{"compound": "HfTaB4", "space_group": "#191", "method": "ML-DFT-r2SCAN", "resistivity at 300 K [μΩ cm]": 7.5}
{"compound": "Cs2Rh3Te6", "space_group": "C2/m", "method": "ML-DFT-r2SCAN", "resistivity at 300 K [μΩ cm]": 249}
{"compound": "Zr3TaRu4", "space_group": "Pmmm", "method": "ML-DFT-r2SCAN", "plasma frequency [eV]": 4.49}
{"compound": "MgCd2GeS4", "space_group": "I-4", "system": "at 300 K", "method": "ML-r²SCAN+rVV10", "isotopically pure lattice thermal conductivity [W/(m K)]": 2.31}
{"compound": "SrPS", "space_group": "Pnma", "system": "(100) surface, from the bulk band edges", "method": "ML-DFT-HSE06", "ionization potential [eV]": 3.84}
{"compound": "LaY2MgIn4Sn5Au4", "space_group": "#87", "method": "ML-DFT-r2SCAN", "plasma frequency [eV]": 3.55}
{"compound": "Rh4ZnAl3", "space_group": "#47", "method": "ML-DFT-r2SCAN", "shear modulus [GPa]": 116}
{"compound": "RbScS2", "space_group": "#166", "method": "ML-r²SCAN+rVV10", "shear modulus [GPa]": 34.3}
{"compound": "thallium(III) fluoride(010) surface", "space_group": "#62", "system": "from the bulk band edges", "method": "ML-DFT-HSE06", "ionization potential [eV]": 11.25}
{"compound": "Al4TeSeS2Cl4", "space_group": "#59", "system": "neutral Te vacancy defect, tellurium-rich environment", "method": "ML-r²SCAN+rVV10", "formation energy [eV]": 2.61}
{"compound": "La5Cu2", "space_group": "#12", "method": "ML-DFT-r2SCAN", "estimated band gap [eV]": 0.00}
{"compound": "VIr/ZnO(000-1)", "method": "ML-DFT-r2SCAN", "interface energy [J/m²]": -0.53}